# Predictions of a model fitted to DFT for known or invented materials (not calculations)

Crystal & Symmetry & System & Method & Remark & Result \\
\hline
monoclinic Sc$_{6}$ZrIn$_{3}$ & #11 & - & ML-r2SCAN meta-GGA & - & estimated band gap 0.00 eV \\
cubic Ba$_{2}$BiSbO$_{6}$ & - & for T = 300 K & ML-r2SCAN meta-GGA & - & isotopically pure lattice thermal conductivity 2.37 W/(m K) \\
hexagonal LaCl$_{3}$(11$\bar{2}$0) surface & #176 & - & ML-r2SCAN+rVV10 & - & ionization potential 8.15 eV \\
cubic Sr$_{3}$ZnTe$_{4}$ & #215 & Sr$_{\mathrm{Zn}}$, Δμ at the growth limit of lowest defect ΔH$_{f}$ & ML-r2SCAN+rVV10 with HSE06 band edges & further charges may be stable & formation energy with Fermi level in mid gap 0.75 eV \\
glassy aluminum-germanium-tellurium (21 at.% Al, 24 at.% Ge and 55 at.% Te) & - & - & ML-r2SCAN+rVV10 & a learned potential made the glass & density 5.01 g/cm³ \\
CdSc–a-HfO$_{2}$ interface, with 7 interfacial O atoms per nm² & - & - & ML-r2SCAN meta-GGA & a learned potential made the glass; this method failed a lab check & effective work function 3.53 eV \\
tetragonal Ag$_{5}$(BI$_{4}$)I$_{4}$ & #82 & - & ML-r2SCAN meta-GGA & without LO-TO splitting & highest zone-center phonon frequency 498 cm⁻¹ \\
crystalline Ru$_{3}$Ti–a-Al$_{2}$O$_{3}$ interface, with 2 interfacial O atoms per nm² & - & - & ML-r2SCAN meta-GGA & a learned potential made the glass; this method failed a lab check & effective work function 4.56 eV \\
glassy germanium-antimony-selenium (31 at.% Ge, 13 at.% Sb and 56 at.% Se) & - & - & ML-HSE06 hybrid DFT & a learned potential made the glass & estimated gap without tail states 1.92 eV \\
In2BAs3 & Cmc21 & (100) surface, from the bulk band edges & ML-HSE06 hybrid DFT & - & ionization potential 5.06 eV \\
LaH$_{2}$/Ge(100) Schottky junction & - & - & ML-r2SCAN meta-GGA & - & interface energy -0.28 J/m² \\
BaAgVS4 & P21/m & - & ML-DD-RSH-CAM with spin-orbit coupling & - & estimated band gap 2.51 eV \\
Fm$\bar{3}$m Pt(100)/P6/mmm NbB$_{2}$(10$\bar{1}$1) junction & - & - & ML-r2SCAN+rVV10 & this method failed a lab check & work of separation 4.47 J/m² \\
glassy Si-Al-La-O (cation ratio Si:Al:La = 50:35:15) & - & - & ML-r2SCAN+rVV10 & a learned potential made the glass & formation energy -3.18 eV/atom \\
monoclinic Hg$_{2}$Ni$_{3}$OsGe$_{4}$ & #10 & V$_{\mathrm{Ge}}^{0}$, Ge-rich conditions & ML-r2SCAN meta-GGA & - & formation energy 1.51 eV \\
Fm$\bar{3}$m BaS(100) covered by Pnma BaCu$_{2}$S$_{2}$(100) & - & - & ML-r2SCAN+rVV10 with HSE06 band edges & - & valence offset (film less substrate) 1.19 eV \\